Machine-learning estimates for known or invented materials.

ML-r²SCAN predicts that Co₆CuNi₂PtTc₆ [C2/m] has a heat of formation of 0.0 eV/atom.
ML-r²SCAN gives Co₂NiV [P4/mmm] a heat of formation of -0.1 eV/atom.
ML-r2SCAN+U predicts that CrO₈VY₂ [P6₃mc] has a heat of formation of -2.9 eV/atom.
ML-r²SCAN gives AlMo₂NSb [Cmcm] a heat of formation of -0.2 eV/atom.